Output of a DFT surrogate

Within ML-r2SCAN, Ba3Y2O5F2 in I4/mmm, no. 139 is found to have a stiffness matrix element C66 of 50.7 GPa. HfZrTi2P2 in I4mm, no. 107 was studied in ML-r2SCAN, where its stiffness matrix element C66 equals 152.5 GPa. Within ML-r2SCAN, Ag2ZnSiSeS3 in Cm, no. 8 is found to have a stiffness matrix element C66 of 14.6 GPa. Sc10H8MnN14 in P-1, no. 2 was studied in ML-r²SCAN+rVV10, where its stiffness matrix element C66 equals 76.5 GPa. SrAl4O7 in Pmn21 was studied in ML-r2SCAN, where its stiffness matrix element C66 equals 34.9 GPa. ZnV2O4 in P1 was studied in ML-r²SCAN+U, where its stiffness matrix element C66 equals 65.5 GPa. Fe2VIn in P4/mmm was studied in ML-r2SCAN, where its stiffness matrix element C66 equals 93.1 GPa. Sr2Au3Ga2 in Cmcm, no. 63 was studied in ML-r2SCAN, where its stiffness matrix element C66 equals 18.9 GPa. Within ML-r2SCAN, ScNb2Pd in P4/mmm, no. 123 is found to have a stiffness matrix element C66 of 55.1 GPa. Within ML-r²SCAN+rVV10, Ca15ZnBi2H12N2O10 in P21/m, no. 11 is found to have a stiffness matrix element C66 of 42.2 GPa. Within ML-r2SCAN, Si3Al2 in P-1, no. 2 is found to have a stiffness matrix element C66 of 49.7 GPa. AuMn3(CO3)4 in C2, no. 5 was studied in ML-r2SCAN, where its stiffness matrix element C66 equals 28.2 GPa. O12H36AgBiBr12P4 in P-1, no. 2 was studied in ML-r²SCAN+rVV10, where its stiffness matrix element C66 equals 7.8 GPa. K2Li14Pb3O14 in Immm, no. 71 was studied in ML-r2SCAN, where its stiffness matrix element C66 equals 46.3 GPa. Hf3PdRh2Zn2Al in Amm2, no. 38 was studied in ML-r2SCAN, where its stiffness matrix element C66 equals 79.1 GPa. Sc4RhGa3 in P4/mmm, no. 123 was studied in ML-r2SCAN, where its stiffness matrix element C66 equals 72.4 GPa.